Estimates from a network trained on simulations for possibly hypothetical materials (not first-principles results)

crystal	method	remark	result
GaAs0.3125Sb0.6875/Hg0.5Mg0.5S0.875Se0.125 on AlP0.3125Sb0.6875(110)	ML-HSE06+SOC	this method failed a lab check	VBM of GaAs0.3125Sb0.6875 relative to Hg0.5Mg0.5S0.875Se0.125 1.69 eV
GaAs–Zn0.8125Cd0.125Mg0.0625S0.125Se0.875 heterointerface grown on GaAs(001)	ML-HSE06+SOC	this method failed a lab check	VBM of GaAs relative to Zn0.8125Cd0.125Mg0.0625S0.125Se0.875 0.97 eV
GaAs0.3125Sb0.6875/In0.9375Al0.0625As0.25P0.75 on GaSb(110)	ML-HSE06+SOC	this method failed a lab check	VBM of GaAs0.3125Sb0.6875 relative to In0.9375Al0.0625As0.25P0.75 0.71 eV
InP0.6875Sb0.3125/In0.375Al0.625As on GaSb(001)	ML-HSE06+SOC	this method failed a lab check	VBM of InP0.6875Sb0.3125 relative to In0.375Al0.625As 0.21 eV
CdSe0.5625S0.4375–In0.8125Al0.1875As0.125P0.5625Sb0.3125 heterointerface grown on InAs(001)	ML-HSE06+SOC	this method failed a lab check	VBM of CdS0.4375Se0.5625 relative to In0.8125Al0.1875As0.125P0.5625Sb0.3125 -1.04 eV
Zn0.1875Cd0.8125S0.625Se0.375–Ga0.0625In0.9375P heterointerface grown on AlAs0.5625Sb0.4375(001)	ML-HSE06+SOC	this method failed a lab check	VBM of Zn0.1875Cd0.8125S0.625Se0.375 relative to In0.9375Ga0.0625P -0.67 eV
InP0.5625As0.4375–Al0.8125In0.1875As heterointerface grown on GaSb(001)	ML-HSE06+SOC	this method failed a lab check	VBM of InAs0.4375P0.5625 relative to In0.1875Al0.8125As 0.01 eV
Ga0.9375In0.0625As–AlP0.4375As0.5625 heterointerface grown on Ge(001)	ML-HSE06+SOC	this method failed a lab check	VBM of In0.0625Ga0.9375As relative to AlAs0.5625P0.4375 0.72 eV
AlAs/In0.25Al0.75As0.8125Sb0.1875 on InP(001)	ML-HSE06+SOC	this method failed a lab check	VBM of AlAs relative to In0.25Al0.75As0.8125Sb0.1875 -0.25 eV
MgS0.5625Se0.3125Te0.125–ZnTe0.8125Se0.1875 heterointerface grown on MgTe(001)	ML-HSE06+SOC	this method failed a lab check	VBM of MgS0.5625Se0.3125Te0.125 relative to ZnSe0.1875Te0.8125 -1.13 eV
In0.625Ga0.375As0.5625P0.4375–In0.3125Al0.6875As0.875P0.125 heterointerface grown on GaAs(110)	ML-HSE06+SOC	this method failed a lab check	VBM of In0.625Ga0.375As0.5625P0.4375 relative to In0.3125Al0.6875As0.875P0.125 0.28 eV
ZnTe0.4375S0.5625–Ga0.75In0.25As heterointerface grown on GaAs(001)	ML-HSE06+SOC	this method failed a lab check	VBM of ZnS0.5625Te0.4375 relative to In0.25Ga0.75As -0.54 eV
AlAs–Sn0.125Ge0.875 heterointerface grown on GaAs(110)	ML-HSE06+SOC	this method failed a lab check	VBM of AlAs relative to Ge0.875Sn0.125 -1.52 eV
ZnSe0.4375Te0.5625/In0.5Al0.5As on Zn0.25Cd0.75Se(001)	ML-HSE06+SOC	this method failed a lab check	VBM of ZnSe0.4375Te0.5625 relative to In0.5Al0.5As -0.07 eV
Ga0.9375In0.0625As–GaSb0.25As0.75 heterointerface grown on InP(001)	ML-HSE06+SOC	this method failed a lab check	VBM of In0.0625Ga0.9375As relative to GaAs0.75Sb0.25 -0.15 eV
Ga0.75Al0.25N–Al0.8125In0.1875N heterointerface grown on GaN(0001)	ML-HSE06+SOC	this method failed a lab check	VBM of Al0.25Ga0.75N relative to In0.1875Al0.8125N 0.11 eV